Estimates, from a fitted model

# ML-estimated volume modulus [GPa]
DyLu6Pt8 138
AuHfTe4 34.9
H12InNO12Se2 23.1
Ga2HgO4 160
AsCdCsNiS5 26.6
Ca2.99Mg0.01Fe1.81Al0.19Si3O12 157
TiCrCdC 149
Mn2.925Ca0.0729Sr0.0081Mg0.069B1.9Si3O12 140
NTi2Zn 161
CsSb3 [I4/mcm, No. 140] 12.9
NdMnAsO0.99F0.01 74
KLuV2H4SiO7 [P21/c] 72
Ti0.8Rh6.32V0.792Pt0.088 243
NiSbSe3Tm 50
Cs2KO11Re2Ta 39.1
TiN0.7275Br0.2425O0.23 105